Estimates, from a fitted model

# ML-estimated fundamental gap [eV]
Rb2W3Se3O16, 3.63
Ba2HgSe3, 1.97
BaIn2(I2O7)2, 4.06
TbAgTe2, 1.15
BaZrSe2.3S0.7, 1.38
Cu0.61Mn0.45Fe1.8818Ca0.0582O4, 1.19
K3Eu6HgBr16, 2.98
MgO0.75F0.25, 7.59
SnPd2S6, 1.24
BaBrCl, 6.85
Sr8.007Ge2.023Si0.02Bi7.949Se24, 0.71
NaEr0.95Ho0.05Se2, 3.13
Mg0.95V0.05O, 4.57
Mn0.3Fe0.7O, 1.92
K3LiGe3Se8, 2.23
PbCl0.92I0.08F, 4.44